Estimates, from a fitted model

# ML-estimated room-temperature resistivity [μΩ cm]
magnesium nickel arsenide MgNi₂As₂: 34.3
Nb11Si8: 60
NdCoSb2: 77
calcium chromium germanide CaCr₆Ge₆ (P6/mmm, no. 191): 181
chromium gallium carbide Cr₂Ga₂C: 82
chromium manganese boride Cr₃Mn₇B₈: 77
zinc nickel phosphide ZnNi₄P₂: 52
intermetallic SrIr₂Au (I4/mmm, no. 139): 55